Values estimated by a neural network for materials that may not exist:

With ML-r2SCAN, we obtain for BaBi₂Fe₂O₇ (space group C2) an optical polarizability of 26.2 Å³ per formula unit.

Calculations on CsRbLuF₅ (space group Pnna) with ML-r2SCAN yield an optical polarizability of 9.9 Å³ per formula unit.

With ML-HSE06, we obtain for KNa₃Mg₃HgSb₄ (space group P4bm) an optical polarizability of 55.0 Å³ per formula unit.

With ML-r2SCAN and PBEsol+U, we obtain for AgRhS2 (space group R3m) an optical polarizability of 14.9 Å³ per formula unit.